Properties of Sr2EuSbO6
ML-estimated atomic volume: 14.07 Å³
Properties of KGe6Cu4
ML-estimated atomic volume: 17.84 Å³
Properties of PH8N2F7
ML-estimated atomic volume: 9.42 Å³
Properties of Ba2PtTiO6
ML-estimated atomic volume: 13.55 Å³